{"formula": "Na4Zr6Al3SnN13", "sg": "P-1", "xc": "ML-r²SCAN", "remark": "without LO-TO splitting", "highest phonon wavenumber at q = 0 (without LO–TO splitting) [cm^-1]": 722}
{"formula": "NaGaSbH", "sg": "P3m1", "case": "Ga self-interstitial (Ga_i)", "xc": "ML-DD-RSH-CAM", "remark": "further charges may be stable", "acceptor level (0/-) above E_v [eV]": 1.39}
{"formula": "Ta2Mn2ZnCo4Si9", "sg": "Cm", "xc": "ML-r²SCAN", "shear elastic modulus [GPa]": 123}
{"formula": "Cu host with Cr solute at T = 850 K", "xc": "ML-r²SCAN", "GB segregation free energy [eV]": -0.30}
{"formula": "AgYPdSe2S", "sg": "P-1", "xc": "ML-r²SCAN", "static ε_r": 18.4}
{"formula": "BeGeAs2", "sg": "I-42d", "xc": "ML-r2SCANh", "static ε_r": 11.5}
{"formula": "junction between In0.25Al0.0625Ga0.6875Sb and In0.375Ga0.625As0.375Sb0.625 on a (001) InAs substrate", "xc": "ML-HSE06+SOC", "remark": "this method failed a lab check", "conduction band offset E_c(second layer) − E_c(first layer) [eV]": -0.42}
{"formula": "Sr4CaGe6Au", "sg": "Immm", "xc": "ML-r²SCAN", "shear elastic modulus [GPa]": 33.9}
{"formula": "Ca2TaN3", "sg": "C2/m", "case": "La on the N site (LaN)", "xc": "ML-HSE", "remark": "further charges may be stable", "donor level (+/0) above E_v [eV]": 1.41}
{"formula": "BaCaTiTe4", "sg": "P63mc", "xc": "ML-r2SCAN+rVV10", "remark": "without LO-TO splitting", "highest phonon wavenumber at q = 0 (without LO–TO splitting) [cm^-1]": 292}
{"formula": "junction between AlAs0.125Sb0.875 and In0.25Ga0.75As0.6875P0.3125 on a (001) GaSb substrate", "xc": "ML-HSE06+SOC", "remark": "this method failed a lab check", "conduction band offset E_c(second layer) − E_c(first layer) [eV]": -1.10}
{"formula": "I-42d CuGaTe2(110) on C2/c LiTa3O8(110)", "xc": "ML-r2SCAN+rVV10 with HSE06 band edges", "valence band offset E_v(film) − E_v(substrate) [eV]": 4.11}
{"formula": "MgTi5O11", "sg": "Aea2", "xc": "ML-r2SCAN, quasi-harmonic to first order", "average linear CTE at 300 K (r2SCAN) [×10⁻⁶ K⁻¹]": 6.1}
{"formula": "(001)-oriented Au5Ga2Sb2 surface", "sg": "P-1", "xc": "ML-RPBE", "adsorption energy of atomic oxygen at the GGA-RPBE level [eV]": 1.41}
{"formula": "(110)-oriented Ni2Pd surface", "sg": "Immm", "xc": "ML-r²SCAN", "specific surface energy [J/m2]": 1.73}
{"formula": "Ca4GaSb", "sg": "Pnnn", "xc": "ML-r²SCAN", "predicted energy band gap [eV]": 0.06}